Estimated by a model fitted to DFT

crystal  space group  system  method  result
SiC  -  Ba_C bound to a nearest-neighbour C vacancy with charge -2, 3C  ML-estimated r2SCAN  rate-limiting migration barrier 4.86 eV
ZnO  P63mc  Al_int carrying total charge +1, wurtzite  estimated HSE06  long-range migration barrier 1.11 eV
ZrO2  P42/nmc  In migration by the interstitial mechanism, tetragonal, charge +3  ML-predicted r2SCAN  migration energy 2.18 eV
Ag  -  Be substituting Ag and migrating via a Ag vacancy, fcc  ML-estimated r2SCAN  activation energy for migration 0.47 eV
GaP  -  Mo on the Ga site paired with a Ga vacancy in charge state -2, zinc-blende  ML-estimated r2SCAN  energy barrier for diffusion (excluding formation) 2.28 eV
TiO2  P42/mnm  H migration by the interstitial mechanism, rutile, charge -1  ML-predicted r2SCAN  diffusion barrier 0.79 eV
HfO2  Pca21  Lu_Hf bound to a nearest-neighbour Hf vacancy, q = -5, polar orthorhombic  ML-HSE06  rate-limiting migration barrier 2.96 eV
CdTe  F-43m  S migration by the vacancy mechanism, zinc-blende, on Te's site, paired with a vacancy of Te, charge 0  surrogate r2SCAN  migration barrier 1.59 eV
GaN  -  +1 state of interstitially diffusing Pd, wurtzite  surrogate r2SCAN  rate-limiting migration barrier 0.63 eV
Y3Al5O12  Ia-3d  Cr migration by the interstitial mechanism, garnet, charge +3  surrogate r2SCAN  energy barrier for diffusion (excluding formation) 1.17 eV
C  Fd-3m  F_C–V_C pair in the +1 charge state, diamond-cubic  estimated r2SCAN  kinetic barrier to long-range diffusion 5.58 eV
GaAs  F-43m  interstitially diffusing S in the +2 charge state, zinc-blende  surrogate r2SCAN  long-range migration barrier 1.15 eV